Within ML-r²SCAN+rVV10, 2L-PdCl$_{2}$ (remark: this method failed a lab check) is found to have a work of separation of 0.258 J/m².
2L-MoMnTeO$_{6}$ was studied in ML-r²SCAN+rVV10 (remark: this method failed a lab check), where its work of separation equals 0.541 J/m².